Learned estimates of DFT results for possibly hypothetical materials:

Compound, Symmetry, Case, Method, Remark, Result
BBeN4OPZn2, "P21/c, #14", -, ML-HSE, -, electronic permittivity 4.0
BeGa2Te4, P1, V on Be's site, "an ML model of the study of a defect (r2SCAN, against HSE06's band edges)", further charges may be stable, "defect's formation energy in mid-gap, under the growth that favours it 1.0 eV"